## a-ZrO2–crystalline NbZr interface
ML-DFT (r2SCAN) results
remark: a learned potential made the glass
unrelaxed work of separation: 3.96 J/m²

## a-HfSiO4–BaPt interface
ML-DFT (r2SCAN) results
remark: a learned potential made the glass
unrelaxed work of separation: 1.63 J/m²

## a-ZrO2–largely disordered Au3Ca interface
ML-DFT (r2SCAN) results
remark: a learned potential made the glass
unrelaxed work of separation: 2.05 J/m²

## a-HfO2–Rh3Re interface
ML-DFT (r2SCAN) results
remark: a learned potential made the glass
unrelaxed work of separation: 1.73 J/m²

## a-SiO2–AlCr interface
ML-DFT (r2SCAN) results
remark: a learned potential made the glass
unrelaxed work of separation: 0.69 J/m²

## crystalline Hf3WN4 on amorphous Al2O3 with 2 O/nm² between them
ML-DFT (r2SCAN) results
remark: a learned potential made the glass
unrelaxed work of separation: 3.74 J/m²

## a-HfO2–Cr3Ru interface, with 2 interfacial O atoms per nm²
ML-DFT (r2SCAN) results
remark: a learned potential made the glass
unrelaxed work of separation: 2.94 J/m²

## BiLa on amorphous Al2O3
ML-DFT (r2SCAN) results
remark: a learned potential made the glass
unrelaxed work of separation: 1.72 J/m²

## a-ZrO2–AlSb interface, with 2 interfacial O atoms per nm²
ML-DFT (r2SCAN) results
remark: a learned potential made the glass
unrelaxed work of separation: 2.72 J/m²

## a-ZrO2–MnSi3 interface
ML-DFT (r2SCAN) results
remark: a learned potential made the glass
unrelaxed work of separation: 1.74 J/m²

## a-HfSiO4–crystalline WTcN2 interface
ML-DFT (r2SCAN) results
remark: a learned potential made the glass
unrelaxed work of separation: 1.11 J/m²

## Sr3Hf on amorphous Al2O3
ML-DFT (r2SCAN) results
remark: a learned potential made the glass
unrelaxed work of separation: 2.68 J/m²

## a-ZrO2–crystalline Mo3NbN4 interface
ML-DFT (r2SCAN) results
remark: a learned potential made the glass
unrelaxed work of separation: 2.30 J/m²

## crystalline Ta3YN4 on amorphous HfSiO4 with 4.5 O/nm² between them
ML-DFT (r2SCAN) results
remark: a learned potential made the glass
unrelaxed work of separation: 3.07 J/m²

## a-SiO2–AlTc interface
ML-DFT (r2SCAN) results
remark: a learned potential made the glass
unrelaxed work of separation: 0.83 J/m²

## a-HfSiO4–PdRh interface
ML-DFT (r2SCAN) results
remark: a learned potential made the glass
unrelaxed work of separation: 0.75 J/m²

## crystalline TaMg on amorphous ZrO2 with 2 O/nm² between them
ML-DFT (r2SCAN) results
remark: a learned potential made the glass
unrelaxed work of separation: 3.59 J/m²

## a-Al2O3–crystalline Ni3Pt interface
ML-DFT (r2SCAN) results
remark: a learned potential made the glass
unrelaxed work of separation: 1.29 J/m²

## a-ZrO2–Ti3Pt interface
ML-DFT (r2SCAN) results
remark: a learned potential made the glass
unrelaxed work of separation: 4.12 J/m²

## a-Al2O3–CdAl interface
ML-DFT (r2SCAN) results
remark: a learned potential made the glass
unrelaxed work of separation: 1.08 J/m²

## a-HfO2–MnNb interface, with 4.5 interfacial O atoms per nm²
ML-DFT (r2SCAN) results
remark: a learned potential made the glass
unrelaxed work of separation: 3.27 J/m²

## a-ZrO2–AlTa interface
ML-DFT (r2SCAN) results
remark: a learned potential made the glass
unrelaxed work of separation: 2.38 J/m²

## largely disordered HfPt on amorphous SiO2
ML-DFT (r2SCAN) results
remark: a learned potential made the glass
unrelaxed work of separation: 2.89 J/m²

## crystalline Mo3AlN4 on amorphous ZrO2
ML-DFT (r2SCAN) results
remark: a learned potential made the glass
unrelaxed work of separation: 2.53 J/m²